Estimated by a model fitted to DFT

Compound, Symmetry, System, Functional, Migration barrier [eV]
HfO2, Pca21, "As migration by the vacancy mechanism, polar orthorhombic, on O's site, paired with a vacancy of O, charge -1", ML-estimated r2SCAN meta-GGA, 3.04
fluorite-type calcium difluoride, -, "diffusion of interstitial palladium, charge state +2", ML-predicted r2SCAN meta-GGA, 2.06
zircon-type hafnium orthosilicate, -, "diffusion of interstitial phosphorus, charge state +3", ML-predicted r2SCAN meta-GGA, 1.77
diamond-cubic elemental silicon, -, "V(Si)-mediated Br(Si) diffusion, charge state +2", estimated r2SCAN meta-GGA, 2.07